Crystal, Symmetry, Functional, Phonon free energy F_ph(298 K) [meV per atom]
Cu2ZnMnSe4, "I-42m, tetragonal", ML-r²SCAN, -37
NbCrC, "P-62m, hexagonal", ML-r²SCAN, 43
Sr3P4, "Fdd2, orthorhombic", ML-r2SCAN+rVV10, -16
Ba3Y4O9, "Pm, monoclinic", ML-r²SCAN, 8